Estimated by a model fitted to DFT

When Ir₃Si₄(100) on ZnAl₂Se₄(100) is calculated with ML-predicted r²SCAN+rVV10 (remark: this method failed a lab check: work of separation), the interface separation energy is 1.08 J m⁻². When P6/mmm CoSn(20-21) on I-42d CuGaS2(103) is calculated with ML-predicted r²SCAN+rVV10 (remark: this method failed a lab check: work of separation), the interface separation energy is 1.59 J m⁻². When Pm-3m TmTl(111) on R3m Sb2TeSe2(0001) is calculated with ML-predicted r²SCAN+rVV10 (remark: this method failed a lab check: work of separation), the interface separation energy is 1.76 J m⁻². We ran ML-predicted r²SCAN+rVV10 on Ca₃PN(100) on RuSi(100) and found that its interface separation energy is 2.04 J m⁻². When TiB(001) on FeAs₂(101) is calculated with ML-predicted r²SCAN+rVV10 (remark: this method failed a lab check: work of separation), the interface separation energy is 3.7 J m⁻². When Co₂B(110) on Cu(111) is calculated with ML-predicted r²SCAN+rVV10, the interface separation energy is 3.92 J m⁻². We ran ML-predicted r²SCAN+rVV10 on P4/mmm TiAl(110) on P4/mmm K2PdCl4(111) (remark: this method failed a lab check: work of separation) and found that its interface separation energy is 1.68 J m⁻². We ran ML-predicted r²SCAN+rVV10 on TmMg(110) on MgB₂(10-11) and found that its interface separation energy is 2.52 J m⁻². When KI(100) on PbTe(100) is calculated with ML-predicted r²SCAN+rVV10, the interface separation energy is 0.22 J m⁻². We ran ML-predicted r²SCAN+rVV10 on Mo₃B₂(100) on NbSe₂(0001) and found that its interface separation energy is 2.55 J m⁻². When ScGe₂(010) on NbC(100) is calculated with ML-predicted r²SCAN+rVV10, the interface separation energy is 1.89 J m⁻². We ran ML-predicted r²SCAN+rVV10 on P63/mmc Nb2AlC(0001) on P4/mmm Ca3BN3(110) (remark: this method failed a lab check: work of separation) and found that its interface separation energy is 2.23 J m⁻². We ran ML-predicted r²SCAN+rVV10 on R-3m PtCoO2(0001) on P4/mmm MnPt(001) and found that its interface separation energy is 5.78 J m⁻². We ran ML-predicted r²SCAN+rVV10 on Pm-3m CuAu3(111) on Fm-3m Fe3Al(100) and found that its interface separation energy is 3.28 J m⁻². When Mo₃Ge(111) on CaF₂(111) is calculated with ML-predicted r²SCAN+rVV10 (remark: this method failed a lab check: work of separation), the interface separation energy is 1.38 J m⁻². We ran ML-predicted r²SCAN+rVV10 on the SiO₂(001) (α-cristobalite type)/NiAl(110) interface (remark: this method failed a lab check: a work of adhesion's change between two substrates) and found that its work of interfacial separation per unit area is 2.02 J m⁻². We ran ML-predicted r²SCAN+rVV10 on MgWO₄(010) on CaCrO₄(101) and found that its interface separation energy is 0.66 J m⁻². When IrO₂(110) on Nb₂AlC(0001) is calculated with ML-predicted r²SCAN+rVV10, the interface separation energy is 5.13 J m⁻². We ran ML-predicted r²SCAN+rVV10 on Ta₆S(10-1) on BaSb₂O₆(10-11) (remark: this method failed a lab check: work of separation) and found that its interface separation energy is 3.66 J m⁻². We ran ML-predicted r²SCAN+rVV10 on ScS(100) on Zr(10-10) and found that its interface separation energy is 1.92 J m⁻². When Im-3m W(100) on I4/mcm W2B(211) is calculated with ML-predicted r²SCAN+rVV10, the interface separation energy is 5.88 J m⁻². When OsAl₂(001) on Ge(100) is calculated with ML-predicted r²SCAN+rVV10, the interface separation energy is 1.88 J m⁻². We ran ML-predicted r²SCAN+rVV10 on Fe₂B(001) on Er(0001) and found that its interface separation energy is 4.06 J m⁻². We ran ML-predicted r²SCAN+rVV10 on the rock salt-type ZrC(001)/Zn(0001) interface (remark: this method has passed no lab check, and failed one on pairs that react) and found that its work of interfacial separation per unit area is 1.79 J m⁻².